# Machine-learning estimates for materials that may not exist (not first-principles results)

ML-r2SCAN+rVV10 with HSE06 band edges run on MgGeAs2(001)/InAs(110) heterointerface finished: ΔEv (film relative to the substrate) = 0.0 eV
ML-r²SCAN run on PmY2Pd (space group Cmcm), neutral palladium vacancy defect, Pd-rich regime finished: E_f = 2.4 eV
ML-r²SCAN run on Mn2Rh3Sb (space group P-3m1), (01-12) slab finished: WF = 4.5 eV
ML-r2SCAN with HSE06 band edges run on ScRu/InP(001) stack (remark: this method failed a lab check) finished: electron injection barrier = 0.1 eV
ML-r2SCAN+rVV10 with HSE06 band edges run on HfS2(0001)/TlBiS2(0001) heterointerface finished: ΔEv (film relative to the substrate) = -1.7 eV
ML-r²SCAN run on Rb5ICl4 (space group R-3m) finished: predicted band gap = 4.0 eV
ML-r²SCAN run on Si2Sn2PoO10 (space group P-1), (012) slab finished: surface formation energy = 1.0 J m-2
ML-r2SCAN+rVV10 run on Li2HgSnSe2S2 (space group Pmm2), (011) surface finished: surface formation energy = 0.4 J m-2
ML-r²SCAN run on CdZnTeSe (space group R3m), (11-20) slab finished: valence band maximum below the vacuum level = 5.6 eV
ML-r2SCAN+rVV10 run on 1L-PtSe2/NbS2 finished: unrelaxed work of separation W_sep = 0.3 J m-2
ML-r2SCAN+rVV10 run on La3InSn2S8 (space group C2/m) finished: hole effective mass = 0.9 m_0
ML-HSE06 run on BaAc2NiO5 (space group Immm) finished: high-frequency dielectric constant = 4.2